Rough figures, taken from calculations and perturbed at random.

Q: What is the approximate DFT (r2SCAN) energy of segregation to the interface from within Si0.5Ge0.5 for P in place of Ge or Si at the interface of Si0.5Ge0.5 on Si(110) (0.6×10¹⁴ per cm²) (remark: the alloy is an ordered stand-in)? A: -0.02 eV.
In approximate r2SCAN+rVV10 with HSE06 band edges, the p-type Schottky barrier height associated with the SiTe2(0001)/CoF2(100) contact (remark: this method failed a lab check: a barrier's change between two metals on one substrate) is 3.1 eV.
For the (−/2−) charge transition level above the VBM of a defect pair of a Mg-for-Si substitution and a Hf-for-Si substitution (Mg_{Si}–Hf_{Si}) in beta-trisilicon tetranitride (P6_3/m, No. 176), approximate hybrid DFT (HSE06) yields about 1.23 eV.
The table lists the approximate DFT (r2SCAN) energy of segregation to the interface from within GaAs for the Sc-on-Al or Sc-on-Ga substitutional defect at the interface of AlAs on (001) GaAs (impurity sheet density 0.78×10¹⁴ cm⁻²) as about -0.1 eV.
For Be_{i} diffusion in monoclinic Al2O3 (aluminum(III) oxide) (C2/m, No. 12, θ-phase, q = +2), the 3D migration energy Em (upper bound) expected from approximate DFT (r2SCAN) is about 1.78 eV.
The approximate r2SCAN+rVV10 with HSE06 band edges prediction for the n-type Schottky barrier height of the LiGaO2(010)/Cu(001) interface is 1.98 eV.
For Y on Al's site next to a vacancy of O in alpha-Al2O3 (R-3c), the ΔE relative to the closest pair (lowest found, q = +2, d = 3.22 Å) at the approximate DFT (r2SCAN) level of theory is 1.13 eV.
Using approximate hybrid DFT (HSE06), we find that the metastable (2−/3−) charge transition level below the CBM for Al on Zr's site next to a vacancy of O in HfZrO4 (Pc, an ordered alloy) is about -0.1 eV.
